ML-HSE gives Ba3CaS2O9 in P21/c an estimated energy gap of 5.85 eV. ML-r2SCAN+rVV10 gives the TaMoN(001) [P4/nmm]/TiSi(110) [Pnma] interface (remark: this method failed a lab check) a work per unit area to separate the interface into two free surfaces of 2.00 J/m². ML-HSE gives Zr_O in CdZrO3 (cadmium zirconium oxide) in R-3, No. 148 (remark: further charges may be stable) a (+1/0) CTL above the VBM of 3.83 eV. ML-r²SCAN predicts that a (001) slab of CuBaSn2O6 (copper barium tin oxide) in Pmc21, No. 26 has an ionisation energy of 4.96 eV. ML-r2SCAN on a learned potential's paths predicts that gadolinium diffusing interstitially in Gd3YO6 (gadolinium yttrium oxide) in R-3, No. 148 (ion charge: 3, path: the easiest) has a barrier height for migration of 1.52 eV. ML-HSE06 with spin–orbit coupling predicts that the Ge/Cd0.4375Mg0.5625Se interface, coherently strained to (110)-oriented Ge0.90625Sn0.09375 (remark: this method failed a lab check) has a hole barrier from the first layer into the second layer of 1.82 eV. ML-HSE predicts that Ni11V2O16 in Cm has a clamped-ion dielectric permittivity ε(∞) of 5.33. ML-r²SCAN gives crystalline Ti3CaN4/a-ZrO2 (remark: a learned potential made the glass) an unrelaxed W_sep of 2.09 J/m². ML-r²SCAN gives V9Ga8N4F3(30-31) in P63/m, No. 176 an E_surf of 1.18 J/m². ML-r2SCAN+rVV10 gives Nb(110) on a KBr(110) substrate (remark: this method failed a lab check) a reversible work per unit area to separate the interface into two free surfaces of 0.54 J/m². ML-r2SCAN+rVV10 gives the (10-14) surface of Mg2Ga2S in R-3m a vacuum work function of 3.60 eV. ML-r2SCAN with HSE06 band edges predicts that Ge on As's site in ZnAs2 in P21/c (remark: further charges may be stable) has a (0/-1) CTL above the VBM of 0.11 eV. ML-r2SCAN+rVV10 predicts that Ba5PbI4 (barium lead iodide) in I4/m, No. 87 has an estimated energy gap of 0.00 eV. ML-r²SCAN predicts that PuZr4AgGe4 (plutonium zirconium silver germanide) in P-3m1, No. 164 has a room-temperature resistivity of 100 uOhm cm. ML-r2SCAN with HSE06 band edges predicts that H_i in Mg6GeO8 in Fm-3m, No. 225 (in the growth that favours it most) (remark: further charges may be stable) has an E_form (EF at midgap) of 0.93 eV. an ML model of the study of adsorption in HSE06+D4 (starting from r2SCAN's structures) gives a (111) slab of Tl2SnSb (thallium tin antimonide) in P4mm, No. 99 an adsorption energy E_ads of CO calculated using HSE06 with the D4 dispersion correction of -0.23 eV. ML-r²SCAN gives CuMo3Te6 (copper molybdenum telluride) in P3m1, No. 156 an elastic shear modulus of 23.6 GPa. ML-r2SCAN with HSE06 band edges gives P_Si in SiB3 in Imma, No. 74 (in the growth that favours it most) (remark: further charges may be stable) an E_form (EF at midgap) of 0.90 eV. ML-r²SCAN predicts that intermetallic Mn2GaBe2 in I4/mmm, No. 139 has a Drude plasma frequency of 4.24 eV. ML-HSEsol predicts that TlI2 in I41/a has a formation enthalpy of -0.42 eV per atom. ML-r²SCAN predicts that a (10-11) slab of V2HgB3 (vanadium mercury boride) in P-3m1, No. 164 has an Ead of O using r²SCAN of -1.24 eV. ML-r2SCAN+rVV10 predicts that Y2Ac4O6Te3 in Fmmm, No. 69 has a B0 of 76 GPa. ML-r²SCAN gives HfTa2C3 (hafnium tantalum carbide) in R-3, No. 148 an estimated energy gap of 0.00 eV. ML-r²SCAN predicts that ordered Hf0.5Zr0.5Cu in P4mm, No. 99 has a Drude plasma frequency of 4.04 eV.